Estimated by a model fitted to DFT

surrogate HSE06 run on monoclinic HfO2, Ca_Hf-P_Hf pair finished: E_B (neutral) = 3.81 eV